Ho2CoMoSeO5 in P4mm was studied in ML-r2SCAN shifted to the HSE06 gap, where its photon energy hν at the 10 per micron onset of direct absorption equals 2.21 eV.

Within ML-r2SCAN+rVV10 shifted to the HSE06 gap, C15H15BrO6 in P2_1 is found to have a photon energy hν at the 10 per micron onset of direct absorption of 4.48 eV.

Within ML-r2SCAN shifted to the HSE06 gap, SbSF3 in P212121 is found to have a photon energy hν at the 10 per micron onset of direct absorption of 4.54 eV.

HfAl15Ga9CoSb25 in P-1 was studied in ML-r2SCAN+rVV10 shifted to the HSE06 gap, where its photon energy hν at the 10 per micron onset of direct absorption equals 1.73 eV.